Machine-learning estimates for real and hypothetical materials (not simulated directly).

When the (100) surface of GeGaB5 in C2 is calculated with ML-DFT-PBEsol, the ionization energy is 4.6 eV.
We ran ML-DFT-r2SCAN on the (11-1) surface of Mg15Zn5Te4S16 in P1 and found that its ionization energy is 6.0 eV.
We ran ML-r²SCAN+rVV10 on TiCaSrO₄(001) in P4/nmm, No. 129 and found that its ionization energy is 4.4 eV.
When TeSe₂(0001) in P3̄, No. 147 is calculated with ML-r²SCAN+rVV10, the ionization energy is 5.4 eV.
When CuSiAsS(111) in Pmn2₁, No. 31 is calculated with ML-DFT-r2SCAN, the ionization energy is 5.0 eV.
When the (110) surface of Rb2I2Br5 in P1 is calculated with ML-r²SCAN+rVV10, the ionization energy is 6.3 eV.
When the (11-1) surface of Li4PdGeO6 in C2 is calculated with ML-DFT-r2SCAN, the ionization energy is 5.5 eV.
We ran ML-DFT-r2SCAN on VAl₂SbO₈(011) in C222₁, No. 20 and found that its ionization energy is 7.9 eV.
When SnFeCs₂Te₄(010) in Pbcm, No. 57 is calculated with ML-r²SCAN+rVV10, the ionization energy is 3.6 eV.
When the (100) surface of K2CuGaS3 in C2/m is calculated with ML-r²SCAN+rVV10, the ionization energy is 3.3 eV.
We ran ML-r²SCAN+rVV10 on SnGe₃Te₄(110) in Pmn2₁, No. 31 and found that its ionization energy is 4.6 eV.
When KAs₂CuTe₄(130) in Cmcm, No. 63 is calculated with ML-DFT-r2SCAN, the ionization energy is 4.5 eV.